Estimates, from a fitted model

# ML-estimated shear modulus [GPa]; ML-estimated CTE [10⁻⁶/K]; ML-estimated formation enthalpy [eV per atom]; ML-estimated thermal conductivity [W/(m K)]
GdOs intermetallic: 48.7 8.6 -0.19 19.4
copper gadolinium aluminum oxide (CuGd2Al2O7): 84 7.2 -3.21 3.70
magnesium zinc gallium oxide (Mg13Zn2Ga6O24): 84 9.2 -2.72 7.0
Mg0.99Mn0.01H2O2: 36.9 14.4 -1.92 15.7
Ti4Cr3Ir3 intermetallic: 107 8.2 -0.56 13.9